Machine-learning estimates for materials that may not exist (not calculations):

Task: estimate the ML-r2SCAN with hybrid band edges result for the Dy<sub>0.6</sub>Ga<sub>0.4</sub>O<sub>1.5</sub>/4H-SiC heterojunction (remark: a learned potential made the glass; this method failed a lab check; 4f levels left out).
Answer: conduction band offset (CBO, barrier for electrons) -0.2 eV

Task: estimate the ML-r2SCAN with hybrid band edges result for the Zn<sub>0.9</sub>Hf<sub>0.1</sub>O<sub>1.1</sub>/single-layer MoS<sub>2</sub> heterojunction (remark: a learned potential made the glass; this method failed a lab check).
Answer: conduction band offset (CBO, barrier for electrons) 0.8 eV

Q: What does ML-r2SCAN with hybrid band edges give for the P<sub>0.9</sub>Si<sub>0.1</sub>O<sub>2.45</sub>/single-layer MoS<sub>2</sub> heterojunction (remark: a learned potential made the glass; this method failed a lab check)?
A: The conduction band offset (CBO, barrier for electrons) is 2.7 eV.

Task: estimate the ML-r2SCAN with hybrid band edges result for the B<sub>0.6</sub>Sm<sub>0.4</sub>O<sub>1.5</sub>/GaAs heterojunction (remark: a learned potential made the glass; this method failed a lab check; 4f levels left out).
Answer: conduction band offset (CBO, barrier for electrons) 2.9 eV

Task: estimate the ML-r2SCAN with hybrid band edges result for the Sc<sub>0.7</sub>Ti<sub>0.3</sub>ON<sub>0.43</sub>/GaN heterojunction (remark: a learned potential made the glass; this method failed a lab check).
Answer: conduction band offset (CBO, barrier for electrons) 0.7 eV

Q: What does ML-r2SCAN with hybrid band edges give for the Sc<sub>2</sub>Zr<sub>2</sub>S<sub>7</sub>/4H-SiC heterojunction (remark: a learned potential made the glass; this method failed a lab check)?
A: The conduction band offset (CBO, barrier for electrons) is 0.1 eV.

Task: estimate the ML-r2SCAN with hybrid band edges result for the a-ErO1.09N0.27/gallium nitride interface (remark: a learned potential made the glass; this method failed a lab check; 4f levels left out).
Answer: conduction band offset (CBO, barrier for electrons) 1.0 eV

Q: What does ML-r2SCAN with hybrid band edges give for amorphous Tm0.7Be0.3O1.35 on monolayer MoSe2 (remark: a learned potential made the glass; this method failed a lab check; 4f levels left out)?
A: The conduction band offset (CBO, barrier for electrons) is 3.0 eV.

Task: estimate the ML-r2SCAN with hybrid band edges result for the TiO<sub>2</sub>/SiGe heterojunction (remark: a learned potential made the glass; this method failed a lab check).
Answer: conduction band offset (CBO, barrier for electrons) 0.4 eV

Task: estimate the ML-r2SCAN with hybrid band edges result for the TiCaO<sub>3</sub>/GaN heterojunction (remark: a learned potential made the glass; this method failed a lab check).
Answer: conduction band offset (CBO, barrier for electrons) 1.4 eV

Q: What does ML-r2SCAN with hybrid band edges give for amorphous Nd0.7Hf0.3O1.65 on GaN (remark: a learned potential made the glass; this method failed a lab check; 4f levels left out)?
A: The conduction band offset (CBO, barrier for electrons) is 1.6 eV.

Q: What does ML-r2SCAN with hybrid band edges, after melting in r2SCAN give for the La<sub>0.7</sub>Si<sub>0.3</sub>O<sub>1.65</sub>/single-layer MoTe<sub>2</sub> heterojunction (remark: this method failed a lab check)?
A: The conduction band offset (CBO, barrier for electrons) is 3.1 eV.